amorphous La55Sb29Bi16 oxide; ML-r2SCAN with HSE06's shift (remark: a learned potential made the glass; this method failed a lab check); predicted Tauc gap: 3.81 eV
a-Te-Ge-Sb (20 at.% Ge and 14 at.% Sb, balance Te); ML-r2SCAN with HSE06's shift (remark: a learned potential made the glass; this method failed a lab check); predicted Tauc gap: 0.52 eV
amorphous Ti49Zr32Ta19 oxide; ML-r2SCAN with HSE06's shift (remark: a learned potential made the glass; this method failed a lab check); predicted Tauc gap: 4.23 eV
amorphous Ta91As9 oxide; ML-r2SCAN with HSE06's shift (remark: a learned potential made the glass; this method failed a lab check); predicted Tauc gap: 4.65 eV
a-Si34B8.5O10.9N46.6; ML-r2SCAN with HSE06's shift (remark: a learned potential made the glass; this method failed a lab check); predicted Tauc gap: 4.55 eV
a-Hf23.9Si9.6Sc5O35N26.4; ML-r2SCAN with HSE06's shift (remark: a learned potential made the glass; this method failed a lab check); predicted Tauc gap: 3.69 eV
amorphous Ge30Se48Te15S7; ML-r2SCAN with HSE06's shift (remark: a learned potential made the glass; this method failed a lab check); predicted Tauc gap: 1.25 eV
a-Te-Si-W (31 at.% Si and 28 at.% W, balance Te); ML-r2SCAN with HSE06's shift (remark: a learned potential made the glass; this method failed a lab check); predicted Tauc gap: 1.44 eV
a-Zr22.7La18.6O29.3N29.3; ML-r2SCAN with HSE06's shift (remark: a learned potential made the glass; this method failed a lab check); predicted Tauc gap: 2.96 eV
a-Sn-Sb-Te (37 at.% Sb and 25 at.% Te, balance Sn); ML-r2SCAN with HSE06's shift (remark: a learned potential made the glass; this method failed a lab check); predicted Tauc gap: 0.27 eV
a-Se-Zn-Ge (33 at.% Zn and 27 at.% Ge, balance Se); ML-r2SCAN with HSE06's shift (remark: a learned potential made the glass; this method failed a lab check); predicted Tauc gap: 1.14 eV
amorphous Al44Zr29Nb27 oxide; ML-r2SCAN with HSE06's shift (remark: a learned potential made the glass; this method failed a lab check); predicted Tauc gap: 4.44 eV
amorphous zirconium bismuth tantalum niobium oxide (Zr0.55Bi0.33Ta0.08Nb0.04O1.895); ML-r2SCAN with HSE06's shift (remark: a learned potential made the glass; this method failed a lab check); predicted Tauc gap: 3.90 eV
a-La28.1Si8.8Hf7O20.8N35.3; ML-r2SCAN with HSE06's shift (remark: a learned potential made the glass; this method failed a lab check); predicted Tauc gap: 3.01 eV
a-Al-B-Si-O (cation ratio Al:B:Si = 78:15:7); ML-r2SCAN with HSE06's shift (remark: a learned potential made the glass; this method failed a lab check); predicted Tauc gap: 5.95 eV
amorphous aluminum lithium phosphorus oxide (Al0.58Li0.3P0.12O1.32); ML-r2SCAN with HSE06's shift (remark: a learned potential made the glass; this method failed a lab check); predicted Tauc gap: 5.98 eV
amorphous hafnium magnesium lead oxide (Hf0.52Mg0.43Pb0.05O1.52); ML-r2SCAN with HSE06's shift (remark: a learned potential made the glass; this method failed a lab check); predicted Tauc gap: 4.86 eV
amorphous silicon yttrium aluminum oxide (Si0.5Y0.25Al0.25O1.75); ML-r2SCAN with HSE06's shift (remark: a learned potential made the glass; this method failed a lab check); predicted Tauc gap: 6.46 eV
amorphous lanthanum titanium tantalum oxide (La0.5Ti0.25Ta0.25O1.875); ML-r2SCAN with HSE06's shift (remark: a learned potential made the glass; this method failed a lab check); predicted Tauc gap: 4.68 eV
a-Si-Se-Te (33 at.% Se and 30 at.% Te, balance Si); ML-r2SCAN with HSE06's shift (remark: a learned potential made the glass; this method failed a lab check); predicted Tauc gap: 1.71 eV
a-Al40.7Hf4O27.6N27.6; ML-r2SCAN with HSE06's shift (remark: a learned potential made the glass; this method failed a lab check); predicted Tauc gap: 4.18 eV
a-Se-S-Si-Ge (41 at.% S, 4 at.% Si and 2 at.% Ge, balance Se); ML-r2SCAN with HSE06's shift (remark: a learned potential made the glass; this method failed a lab check); predicted Tauc gap: 1.80 eV
amorphous zinc tin tungsten oxide (Zn0.41Sn0.31W0.28O1.87); ML-r2SCAN with HSE06's shift (remark: a learned potential made the glass; this method failed a lab check); predicted Tauc gap: 3.69 eV
a-Si32.5Ba4B3.6O31.2N28.8; ML-r2SCAN with HSE06's shift (remark: a learned potential made the glass; this method failed a lab check); predicted Tauc gap: 4.96 eV
amorphous indium aluminum tin gallium oxide (In0.43Al0.3Sn0.21Ga0.06O1.605); ML-r2SCAN with HSE06's shift (remark: a learned potential made the glass; this method failed a lab check); predicted Tauc gap: 2.72 eV
a-Se-Ge-Ga-As (28 at.% Ge, 21 at.% Ga and 20 at.% As, balance Se); ML-r2SCAN with HSE06's shift (remark: a learned potential made the glass; this method failed a lab check); predicted Tauc gap: 0.84 eV
a-Si27.2La13.4O29.1N30.3; ML-r2SCAN with HSE06's shift (remark: a learned potential made the glass; this method failed a lab check); predicted Tauc gap: 4.33 eV
a-Sc-Ge-Se-As (27 at.% Ge, 24 at.% Se and 7 at.% As, balance Sc); ML-r2SCAN with HSE06's shift (remark: a learned potential made the glass; this method failed a lab check); predicted Tauc gap: 1.99 eV
amorphous silicon aluminum magnesium boron oxide (Si0.32Al0.31Mg0.2B0.17O1.56); ML-r2SCAN with HSE06's shift (remark: a learned potential made the glass; this method failed a lab check); predicted Tauc gap: 6.26 eV
amorphous Si50Zr50 oxynitride with 39% N; ML-r2SCAN with HSE06's shift (remark: a learned potential made the glass; this method failed a lab check); predicted Tauc gap: 3.70 eV
amorphous aluminum zirconium lead silicon oxide (Al0.58Zr0.24Pb0.13Si0.05O1.58); ML-r2SCAN with HSE06's shift (remark: a learned potential made the glass; this method failed a lab check); predicted Tauc gap: 4.65 eV
a-Hf21La15.8O58.1N5.1; ML-r2SCAN with HSE06's shift (remark: a learned potential made the glass; this method failed a lab check); predicted Tauc gap: 4.30 eV